Predictions of a model fitted to DFT for possibly hypothetical materials (not first-principles results):

ML-r²SCAN gives amorphous Si48Sc21Ti16Mg15 oxynitride with 23% N (remark: a learned potential made the glass) a formation energy of -2.64 eV per atom. an ML model of a learned potential predicts that amorphous Te₀.₅₃Ta₀.₃₂Y₀.₁₅O₁.₄₆₅N₀.₄₁₃ has a dens. of 5.70 g/cm³. ML-r2SCAN+rVV10 predicts that amorphous Si38B30H32 at 2.081 g/cm³ (remark: a learned potential made the glass) has a formation energy of 0.17 eV per atom. ML-GGA-PBEsol predicts that Ca2InNbO6 (P-1) has a high-frequency dielectric constant ε_∞ of 4.84. ML-r²SCAN predicts that Mo alloyed with Al (T = 600 K) has a grain boundary segregation free energy of -0.24 eV. ML-r2SCAN with HSE06 band edges gives Mg replacing Cu (MgCu) in tetragonal copper cadmium germanium selenide (I-42m) (at the chemical potential limit most favorable to the defect) (remark: further charges may be stable) a midgap formation energy of 0.37 eV. ML-r2SCAN+rVV10 with HSE06 band edges predicts that the SnO(001) (P4/nmm)/Ba₂SnO₄(001) (I4/mmm) interface has a VBO (SnO − Ba₂SnO₄) of 1.01 eV. ML-r²SCAN gives the (01-18) surface of rhombohedral As₄Au₄TaW (R-3m) an E_surf of 0.63 J/m^2. ML-r²SCAN gives the Pd–V antisite pair in tetragonal VPd₃ intermetallic (I4/mmm) (charge: 0) a swap energy ΔE_swap for two nearby atoms of 0.50 eV. ML-r²SCAN predicts that the (001) surface of Y6Pt5Cu (Immm) has an energy of adsorption of SH (r²SCAN meta-GGA) of -2.20 eV. ML-r2SCAN+rVV10 gives orthorhombic rubidium tantalum indium phosphide Rb₄TaIn₅P₈ (I222) an estimated band gap E_g of 1.44 eV. ML-r2SCAN with HSE06 band edges predicts that WNi₄/6H-SiC(0001) (remark: this method failed a lab check) has an n-type barrier height of 1.29 eV. ML-r2SCAN with HSE06 band edges gives VNi₃/InAlAs₂(110) (remark: this method failed a lab check) an n-type barrier height of 0.46 eV. ML-r2SCAN on a learned potential's paths predicts that migration of the Au interstitial in orthorhombic Au₂C₄FeSi₃ (Cmcm) (path: the easiest) has an E_m of 0.72 eV. ML-r²SCAN predicts that HfO₂ with a crystalline PdZn metal gate (remark: a learned potential made the glass) has an unrelaxed W_sep of 0.97 J/m^2. ML-r2SCAN+rVV10 gives monoclinic Ni₃In₂Bi₅ intermetallic (P2/m) a bulk modulus B_0 of 64 GPa.